Properties predicted by machine learning for real and hypothetical materials (not first-principles results):

| crystal | functional | remark | result |
|---|---|---|---|
| GaAs0.375P0.625/Hg0.0625Zn0.9375Te on GaSb(001) | ML-HSE06+SOC | this method failed a lab check | conduction band offset ΔEc (positive if lower in GaAs0.375P0.625) 1.00 eV |
| In0.1875Al0.125Ga0.6875As/In0.5Ga0.5As0.5P0.5 (substrate: GaAs(001)) | ML-HSE06+SOC | this method failed a lab check | conduction band offset ΔEc (positive if lower in In0.1875Al0.125Ga0.6875As) -0.04 eV |
| In0.375Al0.25Ga0.375As/In0.125Ga0.875As0.8125P0.1875 (substrate: InP(001)) | ML-HSE06+SOC | this method failed a lab check | conduction band offset ΔEc (positive if lower in In0.375Al0.25Ga0.375As) -0.06 eV |
| InxAl1−xAs (x = 0.6875)/Cd0.1875Mg0.8125S0.75Te0.25 (substrate: InP(001)) | ML-HSE06+SOC | this method failed a lab check | conduction band offset ΔEc (positive if lower in In0.6875Al0.3125As) 0.62 eV |
| GaP1−xSbx (x = 0.6875)/Si1−xGex (x = 0.6875) (substrate: Ge0.9Sn0.1(001)) | ML-HSE06+SOC | this method failed a lab check | conduction band offset ΔEc (positive if lower in GaP0.3125Sb0.6875) -0.47 eV |
| In0.5625Al0.0625Ga0.375As/InAs0.125P0.875 on GaSb(110) | ML-HSE06+SOC | this method failed a lab check | conduction band offset ΔEc (positive if lower in In0.5625Al0.0625Ga0.375As) 0.27 eV |
| InxGa1−xN (x = 0.1875)/AlN (substrate: AlN(10−10)) | ML-HSE06+SOC | this method failed a lab check | conduction band offset ΔEc (positive if lower in In0.1875Ga0.8125N) 1.72 eV |
| InAs/In0.25Al0.75As0.1875Sb0.8125 (substrate: InSb(110)) | ML-HSE06+SOC | this method failed a lab check | conduction band offset ΔEc (positive if lower in InAs) 1.32 eV |
| Al0.8125Ga0.1875As/In0.125Al0.875As0.6875P0.3125 on InP(001) | ML-HSE06+SOC | this method failed a lab check | conduction band offset ΔEc (positive if lower in Al0.8125Ga0.1875As) -0.11 eV |
| In0.125Ga0.875As0.5Sb0.5/InAs1−xPx (x = 0.8125) (substrate: InAs(001)) | ML-HSE06+SOC | this method failed a lab check | conduction band offset ΔEc (positive if lower in In0.125Ga0.875As0.5Sb0.5) -0.03 eV |
| ZnxCd1−xSe (x = 0.6875)/GaAs1−xPx (x = 0.1875) (substrate: GaAs(001)) | ML-HSE06+SOC | this method failed a lab check | conduction band offset ΔEc (positive if lower in Zn0.6875Cd0.3125Se) 0.27 eV |
| AlN/In0.125Al0.75Ga0.125N (substrate: GaN(0001)) | ML-HSE06+SOC | this method failed a lab check | conduction band offset ΔEc (positive if lower in AlN) -0.94 eV |
| AlxGa1−xN (x = 0.8125)/MgxZn1−xO (x = 0.1875) (substrate: GaN(0001)) | ML-HSE06+SOC | this method failed a lab check | conduction band offset ΔEc (positive if lower in Al0.8125Ga0.1875N) -1.16 eV |
| GaAs1−xPx (x = 0.5)/Al0.375Ga0.625As0.6875Sb0.3125 (substrate: InP(001)) | ML-HSE06+SOC | this method failed a lab check | conduction band offset ΔEc (positive if lower in GaAs0.5P0.5) 0.24 eV |
| AlAs1−xSbx (x = 0.375)/GaAs1−xPx (x = 0.375) (substrate: Al0.0625Ga0.9375As0.4375P0.5625(001)) | ML-HSE06+SOC | this method failed a lab check | conduction band offset ΔEc (positive if lower in AlAs0.625Sb0.375) 0.56 eV |
| Hg0.5625Zn0.4375S0.9375Te0.0625/Al0.75Ga0.25As0.5625P0.4375 on GaAs(001) | ML-HSE06+SOC | this method failed a lab check | conduction band offset ΔEc (positive if lower in Hg0.5625Zn0.4375S0.9375Te0.0625) 0.99 eV |